Estimates, from a fitted model

compound | ML-estimated fundamental gap [electronvolts]
CuV3O8 1.45
Cs4CuBi2Cl12 2.06
MgGaInSe4 (I-4) 2.60
Ba5(BO3)3Cl 5.13
SnZr0.6Ti0.4Se3 0.79
Eu0.8Sr0.2OBr 2.34
RbSe1.6Br0.4 2.02
Al0.57NY0.43 3.96